ML estimates for real and hypothetical materials (not first-principles results)

With ML-HSE06 with spin-orbit coupling where it matters, averaged at 300 K, over all directions, we obtain for Ag3PSe3 [Pmn21] a mean hole mass in HSE06 of 0.63 mₑ.
Calculations on one gold and one gallium atom with their lattice sites swapped in AuGa [P63/mmc] (charge: 0) with ML-r2SCAN yield an energy to exchange two nearby atoms of 0.89 eV.
Calculations on a cubic PdCu3(111)/orthorhombic LaFeO3(110) Schottky contact with ML-r2SCAN+rVV10 with HSE06 band edges (remark: this method failed a lab check) yield an electron barrier of 1.55 eV.
Calculations on Rb3B6O10F [P-1] with ML-r2SCAN yield a mean electron mass of 0.59 m_e.